Properties predicted by machine learning for real and hypothetical materials

crystal & symmetry & theory & predicted electronic band gap [eV] \\
\hline
monoclinic CsFr$_2$YF$_6$ & C2/m & ML-HSE06 hybrid DFT & 7.58 \\
triclinic Ca$_4$Mn$_6$Fe$_3$TeO$_{21}$ & P$\bar{1}$ & ML-HSE06 hybrid DFT & 1.82 \\
MgRhPd2B & P4/mmm & ML-HSE06 hybrid DFT & 0.00 \\
triclinic Mn$_4$Ni$_3$Al$_5$O$_{16}$ & P1 & ML-HSE06 hybrid DFT & 2.15 \\